Values estimated by a neural network for real and hypothetical materials (not first-principles results):

InSc₃Se₄ (Cmmm) by ML-r2SCAN+rVV10 -> E_f -1.60 eV/atom
Sm₂Ba₆Te₄Se₅ (P1̄), T = 300 K by ML-r2SCAN+rVV10 -> isotopically pure lattice thermal conductivity 2.38 W m⁻¹ K⁻¹